Estimates, from a fitted model

# ML-estimated fundamental band gap [eV]; ML-estimated volume per atom [Å³ per atom]
CaTi₂P₂O₁₀ (P2₁/c) = 3.27, 12.0
Ca₀.₉₉Sr₀.₀₁FeSeO = 1.83, 19.0
FeCuSe₀.₀₃O₁.₉₇ = 1.28, 11.4
NaSnSb = 0.38, 31
Nb₆AsSb₃O₂₅ = 3.58, 13.6
Al₀.₀₃Hg₀.₉Sb₀.₁Te₀.₉₇ = 0.56, 32
PrLi₃C₃O₉ = 6.38, 10.7
GaLi₅Nd₆Sr₃Se₁₆ = 2.24, 25
ZrIr₀.₉₅Ca₀.₀₅Sb = 1.62, 20
BiI₀.₆Br₀.₄ = 0.15, 37
Cu₅Al₄SrO₉F₆ = 2.94, 10.7
La4As4S3 (Amm2) = 0.70, 24
Ga₂BeS₄ = 3.83, 19.2
PdN₂C₂Cl₂ = 2.97, 20
Hf0.95Ti0.05Ge0.5N0.7Te0.8 = 0.63, 19.6
Cs₃Bi₁.₈₈Sb₀.₁₂Br₉ = 2.58, 39
CuC₃ = 2.57, 11.7
Al0.83Mn0.17N = 4.49, 10.8
Ba₀.₇₅Sr₀.₂₅Dy₂NiO₅ = 2.42, 13.6
Ta₀.₁Hf₀.₅N₀.₉O₁.₅ = 3.23, 13.4
LiTa₃Gd₄O₁₂ = 2.53, 12.4
CsNb3Se2O12 (P-3m1) = 3.46, 15.4
Sr2Se5Sb1.05As0.95 = 1.29, 28
CsNa₂.₅Rb₂.₅Te₃ (P4₂/mnm) = 2.55, 40
Ca₀.₃Sr₂.₇CeRu₂O₉ = 0.83, 13.4
Ga6Te10Tl0.98Li0.02 = 1.09, 32
Cs₃P = 1.05, 43
NiAl₂Se₄ = 1.32, 22
Cd₃.₂Co₀.₀₀₅GeHg₀.₈S₆ (Cc) = 2.31, 24
BiGaRbCs₃Cl₁₀ = 3.43, 33
LuP₂H₃O₈ = 7.68, 11.0
CdSm₂K₂GeTe₇ = 1.25, 34